{"compound": "Eu3In8Fe4Hg3", "space_group": "Cmcm", "method": "ML-r2SCAN meta-GGA", "ω_p [eV]": 2.2}
{"compound": "C (carbon)", "space_group": "No. 194", "system": "ruthenium dissolved at low concentration", "method": "ML-r2SCAN+rVV10", "heat of solution ΔH_sol from the pure element [eV]": 5.3}
{"compound": "NaSbO3/LaAl0.75Y0.25O3 on AgTaO3(001)", "method": "an ML model of a dielectric-dependent hybrid with spin–orbit coupling", "remark": "this method failed a lab check", "conduction band offset ΔE_c (positive if lower in NaSbO3) [eV]": 3.7}
{"compound": "RbWO3F", "space_group": "P321", "method": "ML-r2SCAN meta-GGA", "formation energy [eV atom⁻¹]": -2.6}
{"compound": "SrAgAsO4", "space_group": "No. 63", "system": "Cr replacing As (CrAs)", "method": "ML-r2SCAN with HSE06 band edges", "remark": "further charges may be stable", "(1+/0) thermodynamic transition level above the valence band edge [eV]": 1.8}
{"compound": "Y3TiAl8", "space_group": "Pmmm", "method": "ML-r2SCAN meta-GGA", "shear modulus μ [GPa]": 67}
{"compound": "TlInS2 (thallium indium disulfide)", "space_group": "No. 122", "method": "ML-r2SCAN+rVV10", "remark": "without LO-TO splitting", "maximum zone-center phonon frequency (no LO-TO splitting) [1/cm]": 324}
{"compound": "a-Sr71N29 (2.551 g/cm3)", "method": "ML-r2SCAN meta-GGA", "remark": "a learned potential made the glass", "ε(0)": 15}